Machine-learning estimates, not calculations

Q: What does ML-r2SCAN+rVV10 give for P213 PdGa(100) on R-3m NaInS2(10-14) (remark: this method failed a lab check: work of separation)?
A: The ideal work of separation is 0.7 J m⁻².

Task: estimate the ML-r2SCAN+rVV10 result for the Ta3S2(010)/AuZn(110) interface.
Answer: ideal work of separation 0.7 J m⁻²

Task: estimate the ML-r2SCAN+rVV10 result for the TaSi2(10-10)/Ca3SiO(100) interface (remark: this method failed a lab check: work of separation).
Answer: ideal work of separation 2.3 J m⁻²

Q: What does ML-r2SCAN+rVV10 give for the YAg(111)/bcc W(110) interface?
A: The ideal work of separation is 3.1 J m⁻².

Task: estimate the ML-r2SCAN+rVV10 result for the Y3GaO6(110)/Gd3GaO6(110) interface.
Answer: ideal work of separation 2.3 J m⁻²

Q: What does ML-r2SCAN+rVV10 give for the YSb(100)/BaHBr(001) interface (remark: this method failed a lab check: work of separation)?
A: The ideal work of separation is 0.8 J m⁻².

Q: What does ML-r2SCAN+rVV10 give for the TiB(001)/LaMg2(100) interface?
A: The ideal work of separation is 3.1 J m⁻².

Task: estimate the ML-r2SCAN+rVV10 result for the TiSi2(001) [Cmcm]/InTaO4(11-1) interface (remark: this method failed a lab check: work of separation).
Answer: ideal work of separation 1.4 J m⁻²

Task: estimate the ML-r2SCAN+rVV10 result for the Cd(10-10)/CoSi2(110) interface.
Answer: ideal work of separation 1.8 J m⁻²

Q: What does ML-r2SCAN+rVV10 give for the CuScO2(11-20)/Sr3Sn2O7(100) interface?
A: The ideal work of separation is 1.6 J m⁻².

Task: estimate the ML-r2SCAN+rVV10 result for P6222 CrSi2(10-10) on Fm-3m NaBr(100).
Answer: ideal work of separation 0.7 J m⁻²

Q: What does ML-r2SCAN+rVV10 give for the Li2S(110)/SmSF(001) interface?
A: The ideal work of separation is 0.7 J m⁻².